Values estimated by a neural network (not simulated directly).

Within an ML model of a learned potential, amorphous Ti44Si29Mg27 oxide is found to have a density (d) of 3.34 g/cc.

glassy Y<sub>2</sub>O<sub>3</sub>/Ta<sub>2</sub>O<sub>5</sub>-doped SiO<sub>2</sub> (12.9 mol% Y<sub>2</sub>O<sub>3</sub> and 4.7 mol% Ta<sub>2</sub>O<sub>5</sub>) was studied in an ML model of a learned potential, where its density (d) equals 3.26 g/cc.

glassy As<sub>7</sub>Ge<sub>24</sub>Sb<sub>14</sub>Se<sub>27</sub>Te<sub>28</sub> was studied in an ML model of a learned potential, where its density (d) equals 5.08 g/cc.

Within an ML model of a learned potential, glassy Si<sub>0.63</sub>Al<sub>0.37</sub>O<sub>x</sub>N<sub>y</sub> (N/(N+O) = 0.37) is found to have a density (d) of 2.75 g/cc.

glassy SrO-SiO<sub>2</sub>-TiO<sub>2</sub>-Al<sub>2</sub>O<sub>3</sub> (26.1 mol% SiO<sub>2</sub>, 19.6 mol% TiO<sub>2</sub> and 8.7 mol% Al<sub>2</sub>O<sub>3</sub>, balance SrO) was studied in an ML model of a learned potential, where its density (d) equals 3.67 g/cc.

glassy Al<sub>2</sub>O<sub>3</sub>/Ta<sub>2</sub>O<sub>5</sub>-doped SiO<sub>2</sub> (12.7 mol% Al<sub>2</sub>O<sub>3</sub> and 8.5 mol% Ta<sub>2</sub>O<sub>5</sub>) was studied in an ML model of a learned potential, where its density (d) equals 2.96 g/cc.

Within an ML model of a learned potential, amorphous Si83La9Ti8 oxynitride with 14% N is found to have a density (d) of 2.78 g/cc.

glassy Al<sub>0.44</sub>Si<sub>0.33</sub>Y<sub>0.23</sub>O<sub>x</sub>N<sub>y</sub> (N/(N+O) = 0.29) was studied in an ML model of a learned potential, where its density (d) equals 3.50 g/cc.

Within an ML model of a learned potential, amorphous Sb68Al19Ti13 oxide is found to have a density (d) of 4.22 g/cc.

amorphous Te26Sb9Se65 was studied in an ML model of a learned potential, where its density (d) equals 4.91 g/cc.

Within an ML model of a learned potential, glassy As<sub>32</sub>Ge<sub>10</sub>Sb<sub>23</sub>Se<sub>26</sub>Te<sub>9</sub> is found to have a density (d) of 5.08 g/cc.

Within an ML model of a learned potential, glassy As<sub>45</sub>Ga<sub>6</sub>Si<sub>8</sub>Te<sub>41</sub> is found to have a density (d) of 4.94 g/cc.

amorphous Y42Si40La12Al6 oxide was studied in an ML model of a learned potential, where its density (d) equals 4.21 g/cc.

glassy Sc<sub>2</sub>O<sub>3</sub>-Y<sub>2</sub>O<sub>3</sub>-La<sub>2</sub>O<sub>3</sub>-SiO<sub>2</sub> (25.2 mol% Y<sub>2</sub>O<sub>3</sub>, 19.8 mol% SiO<sub>2</sub> and 18 mol% La<sub>2</sub>O<sub>3</sub>, balance Sc<sub>2</sub>O<sub>3</sub>) was studied in an ML model of a learned potential, where its density (d) equals 4.66 g/cc.

amorphous Ge26Se74 was studied in an ML model of a learned potential, where its density (d) equals 3.88 g/cc.

Within an ML model of a learned potential, amorphous Ta51Si49 oxynitride with 19% N is found to have a density (d) of 4.98 g/cc.

glassy Ge<sub>37</sub>Lu<sub>15</sub>Se<sub>4</sub>Te<sub>44</sub> was studied in an ML model of a learned potential, where its density (d) equals 5.38 g/cc.

amorphous Ta60Si40 oxynitride with 30% N was studied in an ML model of a learned potential, where its density (d) equals 5.64 g/cc.

Within an ML model of a learned potential, amorphous La70Si30 oxide is found to have a density (d) of 5.32 g/cc.

glassy Si<sub>0.69</sub>Al<sub>0.31</sub>O<sub>x</sub>N<sub>y</sub> (N/(N+O) = 0.1) was studied in an ML model of a learned potential, where its density (d) equals 2.45 g/cc.

Within an ML model of a learned potential, glassy TiO<sub>2</sub>-SiO<sub>2</sub>-Ta<sub>2</sub>O<sub>5</sub>-La<sub>2</sub>O<sub>3</sub> (35.6 mol% SiO<sub>2</sub>, 14.1 mol% Ta<sub>2</sub>O<sub>5</sub> and 8.6 mol% La<sub>2</sub>O<sub>3</sub>, balance TiO<sub>2</sub>) is found to have a density (d) of 4.78 g/cc.

Within an ML model of a learned potential, amorphous Si85La15 oxynitride with 34% N is found to have a density (d) of 3.28 g/cc.

Within an ML model of a learned potential, glassy SiO<sub>2</sub>-Ta<sub>2</sub>O<sub>5</sub>-Al<sub>2</sub>O<sub>3</sub> (19.2 mol% Ta<sub>2</sub>O<sub>5</sub> and 9 mol% Al<sub>2</sub>O<sub>3</sub>, balance SiO<sub>2</sub>) is found to have a density (d) of 3.68 g/cc.

amorphous Ge7Se82Te11 was studied in an ML model of a learned potential, where its density (d) equals 4.29 g/cc.

Within an ML model of a learned potential, amorphous Ga23Se77 is found to have a density (d) of 4.38 g/cc.

Within an ML model of a learned potential, amorphous Ge57Al43 oxynitride with 27% N is found to have a density (d) of 3.59 g/cc.

Within an ML model of a learned potential, glassy Se<sub>91</sub>Te<sub>9</sub> is found to have a density (d) of 4.26 g/cc.

amorphous Al46Mg35As19 oxide was studied in an ML model of a learned potential, where its density (d) equals 3.13 g/cc.

glassy As<sub>54</sub>Se<sub>36</sub>Si<sub>10</sub> was studied in an ML model of a learned potential, where its density (d) equals 4.01 g/cc.

glassy Ta<sub>2</sub>O<sub>5</sub>-doped SiO<sub>2</sub> (18.3 mol% Ta<sub>2</sub>O<sub>5</sub>) was studied in an ML model of a learned potential, where its density (d) equals 3.67 g/cc.

Within an ML model of a learned potential, glassy Al<sub>0.91</sub>Ti<sub>0.09</sub>O<sub>1.545</sub> is found to have a density (d) of 3.04 g/cc.

glassy Si<sub>0.81</sub>Sr<sub>0.19</sub>O<sub>x</sub>N<sub>y</sub> (N/(N+O) = 0.35) was studied in an ML model of a learned potential, where its density (d) equals 3.01 g/cc.